Task: estimate the ML-r2SCAN+rVV10 result for Bi6La6Sb [P1, No. 1].
Answer: interband ε2 (1 eV) 12.3